Learned estimates of DFT results for known or invented materials (not calculations)

## tetragonal ZnF2 (110)/orthorhombic BaZnOS (110) heterojunction
ML-r2SCAN+rVV10 with HSE06 band edges results
VBM of ZnF2 relative to BaZnOS: -3.79 eV

## cubic Ar (100)/cubic BaZrO3 (100) heterojunction
ML-r2SCAN+rVV10 with HSE06 band edges results
VBM of Ar relative to BaZrO3: -5.08 eV